Estimates for ideal, clean interfaces

crystal; functional; remark; result
hexagonal Tb(101̄1)/cubic Mo(110) interface; estimated r2SCAN+rVV10; -; work of separation (WoS) 3.27 J/m²
Fm-3m Co(100) on P6222 TaGe2(10-10); estimated r2SCAN+rVV10; -; work of separation (WoS) 3.74 J/m²
monoclinic TaSb₂(201̄)/tetragonal InBi(102) interface; estimated r2SCAN+rVV10; -; work of separation (WoS) 0.8 J/m²
W(111) [Im3̄m]/orthorhombic TiGe₂(001) interface; estimated r2SCAN+rVV10; -; work of separation (WoS) 4.08 J/m²
P42/mnm TaO2(110) on P-6m2 MoP(10-11); estimated r2SCAN+rVV10; -; work of separation (WoS) 1.8 J/m²
YB₂(101̄1)–Cd(0001) interface; estimated r2SCAN+rVV10; this method has passed no lab check, and failed one on pairs that react; interfacial cleavage energy 1.67 J/m²
orthorhombic Ir₂Si(100)/monoclinic Gd₃BiO₃(100) interface; estimated r2SCAN+rVV10; this method failed a lab check: work of separation; work of separation (WoS) 2.8 J/m²
orthorhombic Ta₃S₂(010)/cubic ZrW₂(100) interface; estimated r2SCAN+rVV10; -; work of separation (WoS) 2.25 J/m²
tetragonal NbGa₃(101)/cubic LuIr₂(100) interface; estimated r2SCAN+rVV10; -; work of separation (WoS) 3.66 J/m²
tetragonal MnPd(110)/cubic TiNiSn(110) interface; estimated r2SCAN+rVV10; this method failed a lab check: work of separation; work of separation (WoS) 3.2 J/m²
cubic PbF₂(111)/orthorhombic V₂MoO₈(010) interface; estimated r2SCAN+rVV10; -; work of separation (WoS) 0.86 J/m²
Pm-3m YbIn(111) on Fd-3m LuRh2(111); estimated r2SCAN+rVV10; -; work of separation (WoS) 3.39 J/m²
rhombohedral As(0001)/trigonal ZrS₂(0001) interface; estimated r2SCAN+rVV10; this method failed a lab check: work of separation; work of separation (WoS) 0.4 J/m²
cubic Cu(100)/tetragonal ZnSnP₂(100) interface; estimated r2SCAN+rVV10; this method failed a lab check: work of separation; work of separation (WoS) 1.71 J/m²
P63mc GaN(11-20) on R-3m Sr3V2O8(01-12); estimated r2SCAN+rVV10; -; work of separation (WoS) 1.02 J/m²
P42/n Nb3Si(100) on Fm-3m HfB12(100); estimated r2SCAN+rVV10; -; work of separation (WoS) 4.5 J/m²
monoclinic Sr₂Ru₃O₁₀(100)/tetragonal CoSn₂(101) interface; estimated r2SCAN+rVV10; -; work of separation (WoS) 1.22 J/m²
P6/mmm SrPd5(10-10) on Im-3m Ta(100); estimated r2SCAN+rVV10; -; work of separation (WoS) 5.37 J/m²
cubic Co(111)/cubic K₂O(111) interface; estimated r2SCAN+rVV10; this method failed a lab check: work of separation; work of separation (WoS) 0.67 J/m²
cubic YIr₂(111)/cubic Cu(111) interface; estimated r2SCAN+rVV10; -; work of separation (WoS) 3.11 J/m²
cubic LiGa(100)/tetragonal MnPt(001) interface; estimated r2SCAN+rVV10; -; work of separation (WoS) 2.85 J/m²
P4/mmm MnPd(110) on P-3m1 Hf2N2S(01-11); estimated r2SCAN+rVV10; this method failed a lab check: work of separation; work of separation (WoS) 1.59 J/m²
cubic HoTl(110)/cubic SrTiO₃(100) interface; estimated r2SCAN+rVV10; this method failed a lab check: work of separation; work of separation (WoS) 2.37 J/m²
Cmcm LaRh(010) on Fm-3m Li3Sb(100); estimated r2SCAN+rVV10; this method failed a lab check: work of separation; work of separation (WoS) 1.15 J/m²